Rough figures, taken from calculations and perturbed at random

Q: What does approximate HSE06 give for interstitial Pd diffusion in InGaAs2 [P-4m2] (ordered zinc-blende, charge 0)?
A: The migration enthalpy (within the (0 0 1) plane) is 0.43 eV.

Q: What does approximate r2SCAN give for Pd_i, q = +2 in HfO2 [P21/c] (monoclinic)?
A: The energy barrier for diffusion (excluding formation) (within the (1 0 0) plane) is 3.65 eV.

Task: estimate the approximate r2SCAN result for the interstitial Mn atom in charge state 0 in ZrSiO4 (zircon-type, unpaired electrons: 3).
Answer: migration barrier (along [0 0 1]) 0.21 eV

Task: estimate the approximate r2SCAN result for Co(i) in charge state +3 in TiO2 [P42/mnm] (rutile) (remark: 1 of the search's elastic bands or relaxations gave no result, which could hide a lower path; The test that the top is a first-order saddle didn't settle; At the highest saddle the closed shell isn't the lowest electronic state; If the spin changes on the way, to 2 unpaired electrons, the barrier in r2SCAN could be as low as 1.09 eV; If the spin changes on the way, to 2 unpaired electrons, the barrier in HSE06 could be as low as 0.88 eV; If the spin changes on the way, to 4 unpaired electrons, the barrier in r2SCAN in the smaller cell could be as low as 1.37 eV).
Answer: migration barrier (along [0 0 1]) 2.48 eV

Q: What does approximate r2SCAN give for the P interstitial [-1] in YF3 (orthorhombic)?
A: The diffusion barrier (along [0 1 0]) is 1.46 eV.